Estimated by a model fitted to DFT

| crystal | theory | remark | result |
|---|---|---|---|
| YPO4(100)/LuVO4(100) stack | ML-predicted r2SCAN+rVV10 | - | ideal work of separation (W_sep) 1.9 J m⁻² |
| InGaSb2(001) [zincblende (100)]/Li2AgSb(100) stack | ML-predicted r2SCAN+rVV10 | - | ideal work of separation (W_sep) 1.2 J m⁻² |
| trigonal La2O3(0001)/LaBr3(10-10) stack | ML-predicted r2SCAN+rVV10 | - | ideal work of separation (W_sep) 0.5 J m⁻² |
| P63/mmc Ru(10-11) on P-62m Pd2Si(11-21) | ML-predicted r2SCAN+rVV10 | - | ideal work of separation (W_sep) 4.2 J m⁻² |
| MoB2(10-11)/KYS2(0001) stack | ML-predicted r2SCAN+rVV10 | this method failed a lab check: work of separation | ideal work of separation (W_sep) 0.5 J m⁻² |
| MoC(10-10)/Ag(100) stack | ML-predicted r2SCAN+rVV10 | - | ideal work of separation (W_sep) 2.7 J m⁻² |
| K(110)/BaAg5(0001) stack | ML-predicted r2SCAN+rVV10 | - | ideal work of separation (W_sep) 0.9 J m⁻² |
| Bi(0001) deposited on rutile-structured TiO2(110) | ML-predicted r2SCAN+rVV10 | this method failed a lab check: a work of adhesion's change between two substrates | separation work 0.5 J m⁻² |
| InAs(100)/ZnGa2Te4(100) stack | ML-predicted r2SCAN+rVV10 | - | ideal work of separation (W_sep) 0.6 J m⁻² |
| Tl(0001)/cubic TaN(100) stack | ML-predicted r2SCAN+rVV10 | - | ideal work of separation (W_sep) 1.1 J m⁻² |
| Pd(111)/BeTe(110) stack | ML-predicted r2SCAN+rVV10 | this method failed a lab check: work of separation | ideal work of separation (W_sep) 1.9 J m⁻² |
| YPt2(110)/Zr5Te4(100) stack | ML-predicted r2SCAN+rVV10 | - | ideal work of separation (W_sep) 1.4 J m⁻² |